{"compound": "monoclinic WSi31", "space_group": "No. 8", "method": "ML-r²SCAN", "formation energy [eV/atom]": 0.09}
{"compound": "NaCaMgSiN3", "space_group": "C2/m", "system": "(001) surface", "method": "ML-r²SCAN", "ionization potential [eV]": 2.81}